# Approximate values from a learned model for real and hypothetical materials (not first-principles results)

| compound | symmetry | functional | shear modulus G [GPa] |
|---|---|---|---|
| O13Sc2Si5 | R3 | ML-DFT (PBEsol) | 40 |
| CsInTe2 | C2/m | ML-DFT (r2SCAN) | 5 |
| LiTa2N3 | P63/mcm | ML-DFT (r2SCAN) | 173 |
| SrSm4S5O6 | R3 | ML-r²SCAN+rVV10 | 40 |
| Pb3Se2S | Pc | ML-r²SCAN+rVV10 | 22 |
| molybdenum monoxide | Cccm | ML-r²SCAN+U | 38 |
| ScTi2Pd8 | C2/m | ML-DFT (r2SCAN) | 54 |
| Fe2RhY3 | P4/mmm | ML-DFT (r2SCAN) | 32 |